Estimates from a network trained on simulations (not calculations).

- Cs1 In1 O8 S2 (No. 147): ML-hybrid DFT (HSE06) normal-incidence reflectance below the band gap 0.0466
- Ba3 K1 P7 Sr1 Zn6 (No. 2): ML-hybrid DFT (HSE06) normal-incidence reflectance below the band gap 0.237
- KCaF3 fluoroperovskite (No. 221): ML-hybrid DFT (HSE06) normal-incidence reflectance below the band gap 0.0273
- Na26InNb7O32 (P1): ML-hybrid DFT (HSE06) normal-incidence reflectance below the band gap 0.071
- Ca1 Rb1 Se1 Te2 Y1 (No. 63): ML-r2SCAN and r2SCAN+rVV10 normal-incidence reflectance below the band gap 0.167
- Cr1 O4 Tl3 (No. 123): ML-r2SCAN+U and HSE06 normal-incidence reflectance below the band gap 0.173
- O14 Po2 Rb2 U3 (No. 2): ML-DFT (r2SCAN) normal-incidence reflectance below the band gap 0.103
- Bi1 Cr1 O4 (No. 109): ML-hybrid DFT (HSE06) normal-incidence reflectance below the band gap 0.176
- As2 Ba1 O8 Ti1 (No. 12): ML-DFT (r2SCAN) normal-incidence reflectance below the band gap 0.092
- Sm1 Te2 Tl1 (No. 166): ML-hybrid DFT (HSE06) normal-incidence reflectance below the band gap 0.245
- Ge1 O3 Ti1 (No. 63): ML-hybrid DFT (HSE06) normal-incidence reflectance below the band gap 0.131
- Al1 As4 Ga1 Ge1 Hg1 (No. 7): ML-hybrid DFT (HSE06) normal-incidence reflectance below the band gap 0.299
- Ca1 La2 O4 (No. 62): ML-r2SCAN+U and HSE06 normal-incidence reflectance below the band gap 0.108
- Cs2Ca(SeO3)2 (R-3m): ML-DFT (r2SCAN) normal-incidence reflectance below the band gap 0.070
- Nd1 O3 V1 (No. 63): ML-PBEsol+U normal-incidence reflectance below the band gap 0.172
- B5 Ba3 In5 La6 O30 Sr3 (No. 2): ML-DFT (r2SCAN) normal-incidence reflectance below the band gap 0.109
- Ba4 Br6 O1 (No. 13): ML-hybrid DFT (HSE06) normal-incidence reflectance below the band gap 0.079
- Zn2AuSbO6 (Cc): ML-r2SCAN and r2SCAN+rVV10 normal-incidence reflectance below the band gap 0.148
- Ca3 Co2 Ho2 O10 (No. 2): ML-hybrid DFT (HSE06) normal-incidence reflectance below the band gap 0.172
- As2 Be1 Rb4 (No. 166): ML-hybrid DFT (HSE06) normal-incidence reflectance below the band gap 0.118
- F1 O2 Rb1 Se1 (No. 11): ML-DFT (r2SCAN) normal-incidence reflectance below the band gap 0.0501
- PrAu(CO3)2 (C2/c): ML-hybrid DFT (HSE06) normal-incidence reflectance below the band gap 0.073
- Mg2 O6 W1 Zn1 (No. 146): ML-r2SCAN+U and HSE06 normal-incidence reflectance below the band gap 0.110
- La3GdB4O12 (Cc): ML-hybrid DFT (HSE06) normal-incidence reflectance below the band gap 0.086